Predictions of a model fitted to DFT for known or invented materials.

- PrCo8P5 in Pmmn, No. 59, Pr vacancy (V_Pr) diffusion, path: the easiest: ML-r2SCAN on a learned potential's paths migration barrier 3.04 eV
- ZnF2 in I41/amd, No. 141, F vacancy (V_F) diffusion, ion charge: -1, path: the easiest: ML-HSE06 on a learned potential's paths migration barrier 0.33 eV
- ZnTe in P63mc, Zn migration by the interstitial mechanism, charge: 2, path: the easiest: ML-r2SCAN+rVV10 on a learned potential's paths migration barrier 0.32 eV
- Ca3GeO in Pm-3m, No. 221, O vacancy (V_O) diffusion, ion charge: -2, path: the easiest: ML-r2SCAN on a learned potential's paths migration barrier 3.92 eV
- YbVO3 in Pnma, No. 62, Yb vacancy (v_Yb) diffusion, ion charge: 3, path: the easiest: ML-r2SCAN+U on a learned potential's paths migration barrier 2.58 eV
- Al2Se3 in Imm2, Se migration by the interstitial mechanism, charge: 1, path: the easiest: ML-r2SCAN on a learned potential's paths migration barrier 0.39 eV
- RuZr3O8 in P-1, No. 2, O vacancy (V_O) diffusion, ion charge: -2, path: the easiest: ML-r2SCAN on a learned potential's paths migration barrier 0.94 eV
- Bi7AlGe6O24 in R3, No. 146, O vacancy (V_O) diffusion, ion charge: 2, path: the easiest: ML-r2SCAN on a learned potential's paths migration barrier 0.68 eV
- C6H12O12·2H2O in P-1, No. 2, diffusion of interstitial C, ion charge: 1, path: the easiest: ML-r2SCAN on a learned potential's paths migration barrier 0.66 eV
- CuAlO(AsO4) in P21/c, As migration by the vacancy mechanism, charge: 2, path: the easiest: ML-HSE06 on a learned potential's paths migration barrier 2.05 eV
- CaYCuTe3 in Cmcm, Cu migration by the interstitial mechanism, charge: 1, path: the easiest: ML-HSE06 on a learned potential's paths migration barrier 0.57 eV
- Ag2CdSiTe4 in I-42m, Ag migration by the vacancy mechanism, charge: 1, path: the easiest: ML-HSE06 on a learned potential's paths migration barrier 0.61 eV
- Zn3Al in Pm-3m, Zn migration by the vacancy mechanism, path: the easiest: ML-r2SCAN on a learned potential's paths migration barrier 0.38 eV
- Sr2GeO4 in P21/c, No. 14, Sr vacancy (V_Sr) diffusion, ion charge: 2, path: the easiest: ML-r2SCAN on a learned potential's paths migration barrier 1.71 eV
- LaY7W4O24 in Aea2, No. 41, O vacancy (V_O) diffusion, ion charge: -2, path: the easiest: ML-r2SCAN on a learned potential's paths migration barrier 0.71 eV
- Ti4GeC3 in P63/mmc, Ge migration by the vacancy mechanism, path: the easiest: ML-r2SCAN on a learned potential's paths migration barrier 1.10 eV